Surrogate-model predictions

ZnO, In–Se defect pair (In_{Zn}–Se_{O}); surrogate HSE; complex binding energy (neutral pair from neutral constituents, > 0 is attractive) -0.08 eV
CaF2 [Fm-3m], Lu on Ca's site next to Te on F's site; ML-estimated HSE (remark: shallow levels aren't counted); (0/2-) thermodynamic transition level above the valence band edge 9.16 eV
Si, Si-vacancy-assisted migration of Si-site Lu, +3 charge state; surrogate r²SCAN; migration barrier 2.36 eV
Ge, migration of the Se interstitial, +2 charge state; surrogate r²SCAN; migration barrier 1.24 eV
β-Ga2O3, migration of the Sn interstitial, neutral; surrogate r²SCAN; migration barrier 0.63 eV
alpha-quartz SiO2 [P3221, #154], K–Zr defect pair (K_{Si}–Zr_{Si}); ML-HSE; complex binding energy (K_{Si}^2- + Zr_{Si}^0 -> (K_{Si}–Zr_{Si})^2-, > 0 is attractive) 0.58 eV
4H-SiC, Si-vacancy-assisted migration of Si-site W, neutral; estimated HSE; migration barrier 5.5 eV
monoclinic ZrO2, migration of the Al interstitial, +1 charge state; ML-r²SCAN; migration barrier 2.44 eV
TiN, Ti-vacancy-assisted migration of Ti-site Lu; ML-r²SCAN; migration barrier 4.28 eV
ordered Hf0.5Zr0.5O2 [Pc, #7], Ta–Na defect pair (Ta_{Hf}–Na_{i}), an ordered alloy; ML-estimated HSE (remark: shallow levels aren't counted); (0/2-) thermodynamic transition level above the valence band edge 4.87 eV
cubic diamond (C), vacancy–N defect pair (V_{C}–N_{i}); ML-HSE; complex binding energy (V_{C}^0 + N_{i}^+ -> (V_{C}–N_{i})^+, > 0 is attractive) 6.43 eV
molybdenite (MoS2) [P63/mmc, #194], As–Ca defect pair (As_{Mo}–Ca_{Mo}); estimated HSE (remark: shallow levels aren't counted); (-/2-) thermodynamic transition level above the valence band edge 0.87 eV
rutile GeO2, migration of the Mo interstitial, +1 charge state; ML-r²SCAN; migration barrier 1.46 eV
2H-WSe2 [P63/mmc, #194], C–Ge defect pair (C_{W}–Ge_{W}); surrogate HSE (remark: shallow levels aren't counted); (0/-) thermodynamic transition level above the valence band edge 0.28 eV
monoclinic HfO2 [P21/c], Ca on Hf's site next to Mn on Hf's site; ML-predicted HSE; complex binding energy (Ca_{Hf}^0 + Mn_{Hf}^0 -> (Ca_{Hf}–Mn_{Hf})^0, > 0 is attractive) 0.83 eV
zinc-blende BAs, vacancy–Co defect pair (V_{As}–Co_{i}); estimated HSE (remark: shallow levels aren't counted); (+/0) thermodynamic transition level above the valence band edge 0.37 eV
C-type Sc2O3, S–vacancy defect pair (S_{O}–V_{O}); ML-estimated HSE (remark: shallow levels aren't counted); (2+/+) thermodynamic transition level above the valence band edge 3.87 eV
anatase TiO2, O-vacancy-assisted migration of O-site Ga, +1 charge state; ML-estimated r²SCAN; migration barrier 2.4 eV
fluorite-type NiSi2, Si-vacancy-assisted migration of Si-site Sc; ML-estimated r²SCAN; migration barrier 2.03 eV
rhombohedral LaAlO3 [R-3c], Nb on La's site next to Sn on La's site; estimated HSE (remark: shallow levels aren't counted); (2+/0) thermodynamic transition level above the valence band edge 3.63 eV
GaAs, Ba–Sn defect pair (Ba_{Ga}–Sn_{Ga}); surrogate HSE; complex binding energy (Ba_{Ga}^- + Sn_{Ga}^+ -> (Ba_{Ga}–Sn_{Ga})^0, > 0 is attractive) 0.28 eV
c-In2O3, P–Be defect pair (P_{In}–Be_{i}); ML-predicted HSE; complex binding energy (P_{In}^0 + Be_{i}^2+ -> (P_{In}–Be_{i})^2+, > 0 is attractive) 1.29 eV
hcp Ti, Ti-vacancy-assisted migration of Ti-site N; estimated r²SCAN; migration barrier 1.49 eV
zinc-blende ZnS [F-43m, #216], Sc–Ta defect pair (Sc_{Zn}–Ta_{Zn}); ML-HSE; complex binding energy (Sc_{Zn}^+ + Ta_{Zn}^+ -> (Sc_{Zn}–Ta_{Zn})^2+, > 0 is attractive) -0.27 eV
tetragonal SnO, migration of the W interstitial, +1 charge state; surrogate r²SCAN; migration barrier 1.16 eV
cubic Y2O3 [Ia-3], F on O's site next to Te on O's site; ML-predicted HSE; complex binding energy (F_{O}^+ + Te_{O}^4+ -> (F_{O}–Te_{O})^5+, > 0 is attractive) -0.64 eV
Si2N2O [Cmc21, #36], As–Lu defect pair (As_{N}–Lu_{Si}); surrogate HSE (remark: shallow levels aren't counted); (2+/+) thermodynamic transition level above the valence band edge 0.79 eV
θ-Al2O3, Fe–Hf defect pair (Fe_{Al}–Hf_{Al}); estimated HSE; complex binding energy (Fe_{Al}^- + Hf_{Al}^- -> (Fe_{Al}–Hf_{Al})^2-, > 0 is attractive) 0.38 eV
orthorhombic YF3, migration of the B interstitial, -1 charge state; ML-HSE; migration barrier 1.26 eV
c-BN, Al–Ga defect pair (Al_{B}–Ga_{N}); ML-HSE; complex binding energy (Fermi level in the middle of the gap, > 0 is attractive) -0.18 eV
GaN, P–Zr defect pair (P_{N}–Zr_{Ga}); ML-predicted HSE; complex binding energy (P_{N}^0 + Zr_{Ga}^+ -> (P_{N}–Zr_{Ga})^+, > 0 is attractive) -0.21 eV
ZnSe, F–Li defect pair (F_{Se}–Li_{i}); ML-predicted HSE; complex binding energy (F_{Se}^+ + Li_{i}^+ -> (F_{Se}–Li_{i})^2+, > 0 is attractive) -0.18 eV